These calculated values have been blurred a little, so none is exact

## rutile GeO2, nearest-neighbour pair of substitutional Ga on the Ge site and a single N atom replacing O
approximate HSE06 results
remark: Ga_Ge–N_O(+3) has rearranged away from the named sites
(+3/-1) level measured from the valence band maximum: 0.85 eV

## diamond (C), nearest-neighbour pair of a single O atom replacing C and a single S atom replacing C
approximate HSE06 results
binding energy (Fermi level at the valence band's top): 0.52 eV

## monoclinic HfO2 [P21/c], Si atom occupying a Hf site
approximate HSE06 results
location of ε(+1/0) above the valence band edge: 0.53 eV

## Sc2O3 [Ia-3], -2 state of Hf_Sc with a neighbouring V_Sc, bixbyite
approximate HSE06 results
long-range migration barrier (in all three dimensions): 3.3 eV

## 4H-SiC, B_C-Ga_Si pair
approximate HSE06 results
remark: B_C–Ga_Si(+4) can rearrange into a lower defect; B_C–Ga_Si(+4) may not be converged; at or just beyond a band edge in HSE06
ε(+4/0) referenced to the valence band edge: 0.28 eV

## Hf0.5Zr0.5O2 in hafnia's polar orthorhombic form, with Hf and Zr in alternate (001) planes, vacancy of Zr next to interstitial H
approximate HSE06 results
remark: v_Zr can rearrange into a lower defect
binding energy (positive if they attract) (v_Zr(-4) + H_i(+1) → v_Zr–H_i(-3)): 2.87 eV

## α-Al2O3, H atom at an interstitial site paired with an O_i interstitial
approximate HSE06 results
remark: the host may rearrange around H_i–O_i(-3)
binding energy (positive if they attract) (Fermi level at the conduction band's bottom): -0.12 eV

## Ge-I, nearest-neighbor pair of a P atom occupying a Ge site and an In atom occupying a Ge site
approximate HSE06 results
binding energy (Fermi level at mid-gap): 0.64 eV

## wurtzite GaN [P63mc], As on the N site next to a Fe_Ga substitution
approximate HSE06 results
charge transition level (0/-1) below the conduction band minimum: 0.41 eV

## diamond cubic Si [Fd-3m], one Al atom in place of a host Si atom next to the B-on-Si substitution
approximate HSE06 results
remark: Al_Si–B_Si(0) may not be converged
binding energy for all-neutral constituents: 0.12 eV

## α-quartz SiO2, carbon replacing an oxygen atom next to a hydrogen interstitial
approximate HSE06 results
transition level above valence band (+1/0): 1.38 eV

## bulk hexagonal BN, B_N-C_N complex
approximate HSE06 results
binding energy (positive if they attract) (between neutral defects): 0.57 eV

## hexagonal La2O3, substitutional aluminum on the lanthanum sublattice paired with strontium in place of one lanthanum atom
approximate HSE06 results
remark: the host may rearrange around Al_La–Sr_La(+1)
depth of the +1/0 level below the CBM: 4.41 eV

## wurtzite AlN [P63mc], hafnium replacing an aluminum atom paired with oxygen substituting for nitrogen
approximate HSE06 results
pair binding energy for a Fermi level at the conduction band's bottom: 1.59 eV

## Au [Fm-3m], Au-site Pd with an adjacent Au vacancy, fcc
approximate r2SCAN results
migration barrier (in all three dimensions): 1.35 eV

## Si2N2O [Cmc21], H migration by the interstitial mechanism, orthorhombic, charge -1
approximate HSE06 results
energy barrier for diffusion (excluding formation) (along [0 1 0]): 0.69 eV

## beta-Si3N4 [P63/m], O on N's site next to interstitial H
approximate HSE06 results
remark: the host may rearrange around O_N–H_i(0); the host may rearrange around O_N(0)
binding energy with pair and constituents neutral: 4.08 eV

## beta-Ga2O3, Ca on Ga's site next to Hf on Ga's site
approximate HSE06 results
binding energy with the Fermi level at the conduction band's bottom: 0.45 eV

## rutile (TiO2), H interstitial next to an extra, interstitial H atom
approximate HSE06 results
remark: sensitive to the host's soft mode
E_B (neutral): 0.01 eV

## HfSiO4 [I41/amd], B on Si's site next to Ti on Hf's site
approximate HSE06 results
transition level above valence band (-2/-3): 6.34 eV